Surrogate-model predictions

## diamond (C), lithium interstitial paired with a palladium substitutional
ML-estimated DFT-HSE06 results
binding energy (positive if they attract) (between neutral defects): 4.48 eV

## monoclinic ZrO2 [P2_1/c], yttrium atom occupying a zirconium lattice site paired with a barium atom occupying a zirconium lattice site
ML-predicted DFT-HSE06 results
binding energy (positive if they attract) (Ba_Zr(+1) + Y_Zr(-1) → Ba_Zr–Y_Zr(0)): 0.44 eV

## wurtzite GaN, yttrium atom occupying a gallium lattice site paired with a silicon atom occupying a nitrogen lattice site
ML-predicted DFT-HSE06 results
remark: shallow levels aren't counted
transition level above valence band (+1/0): 1.22 eV

## α-Al2O3, hydrogen interstitial paired with the beryllium interstitial
estimated DFT-HSE06 results
binding energy (positive if they attract) (between neutral defects): 1.92 eV

## diamond-cubic Ge [Fd-3m], Se on Ge's site next to interstitial C
ML-estimated DFT-HSE06 results
remark: shallow levels aren't counted
transition level above valence band (+1/0): 0.4 eV

## alpha-quartz SiO2 [P3221], N on O's site next to Sc on Si's site
estimated DFT-HSE06 results
binding energy (positive if they attract) (Fermi level at mid-gap): -0.28 eV

## ZnTe [F-43m], tellurium interstitial paired with the beryllium interstitial
ML-estimated DFT-HSE06 results
binding energy (positive if they attract) (between neutral defects): 0.63 eV

## bulk 2H-MoS2 [P6_3/mmc], ruthenium interstitial migration, q = +4
estimated DFT-HSE06 results
migration barrier: 1.45 eV

## α-quartz GeO2, vanadium interstitial paired with a sulfur atom occupying an oxygen lattice site
ML-estimated DFT-HSE06 results
remark: shallow levels aren't counted
transition level above valence band (+4/+3): 0.46 eV

## hafnon (HfSiO4), potassium interstitial paired with an oxygen monovacancy
ML-estimated DFT-HSE06 results
binding energy (positive if they attract) (v_O(+2) + K_i(+1) → v_O–K_i(+3)): -0.11 eV

## c-In2O3, calcium atom occupying an indium lattice site paired with a calcium atom occupying an indium lattice site
ML-predicted DFT-HSE06 results
binding energy (positive if they attract) (Ca_In(-1) + Ca_In(0) → Ca_In–Ca_In(-1)): 0.33 eV

## zinc-blende GaP [F-43m], manganese interstitial paired with a zirconium atom occupying a gallium lattice site
ML-predicted DFT-HSE06 results
remark: shallow levels aren't counted
transition level above valence band (+3/+2): 0.05 eV

## 4H-SiC [P6_3mc], arsenic atom occupying a silicon lattice site paired with an arsenic atom occupying a carbon lattice site
ML-predicted DFT-HSE06 results
binding energy (positive if they attract) (As_C(+1) + As_Si(+1) → As_C–As_Si(+2)): -0.53 eV

## beta-Si3N4 [P63/m], interstitial vanadium (V, which isn't a vacancy) next to interstitial vanadium (V, which isn't a vacancy)
ML-DFT-HSE06 results
remark: shallow levels aren't counted
transition level above valence band (+2/+1): 2.65 eV

## m-HfO2, sulfur atom occupying an oxygen lattice site paired with a silver atom occupying a hafnium lattice site
ML-DFT-HSE06 results
remark: shallow levels aren't counted
transition level above valence band (+3/+1): 1.62 eV

## rhombohedral LaAlO3 [R-3c], N on O's site next to Ti on La's site
ML-estimated DFT-HSE06 results
binding energy (positive if they attract) (Fermi level at the valence band's top): 0.53 eV

## cuprite Cu2O, magnesium atom occupying a copper lattice site paired with a germanium atom occupying a copper lattice site
ML-DFT-HSE06 results
binding energy (positive if they attract) (Ge_Cu(0) + Mg_Cu(+1) → Ge_Cu–Mg_Cu(+1)): 0.3 eV

## h-BN [P6_3/mmc], iron interstitial paired with an aluminum atom occupying a boron lattice site
estimated DFT-HSE06 results
binding energy (positive if they attract) (Al_B(-2) + Fe_i(0) → Al_B–Fe_i(-2)): 1.5 eV

## zinc-blende GaAs, tin atom occupying a gallium lattice site paired with a niobium atom occupying a gallium lattice site
ML-predicted DFT-HSE06 results
remark: shallow levels aren't counted
transition level above valence band (+2/+1): 0.41 eV

## romarchite (SnO), chlorine interstitial paired with a sodium atom occupying a tin lattice site
ML-DFT-HSE06 results
binding energy (positive if they attract) (Na_Sn(-1) + Cl_i(+1) → Na_Sn–Cl_i(0)): 0.82 eV

## beta-Ga2O3 [C2/m], carbon interstitial paired with a beryllium atom occupying a gallium lattice site
ML-DFT-HSE06 results
remark: shallow levels aren't counted
transition level above valence band (+1/0): 3.16 eV

## wurtzite ZnO [P63mc], Ca on Zn's site next to a vacancy of Zn
surrogate DFT-HSE06 results
remark: shallow levels aren't counted
transition level above valence band (0/-1): 0.8 eV

## ceria (CeO2) [Fm-3m], scandium atom occupying a cerium lattice site paired with a germanium atom occupying a cerium lattice site
ML-estimated DFT-HSE06 results
remark: shallow levels aren't counted
transition level above valence band (0/-1): 0.96 eV

## zinc-blende BAs [F-43m], copper interstitial migration, q = -1
ML-DFT-r2SCAN results
migration barrier: 1.17 eV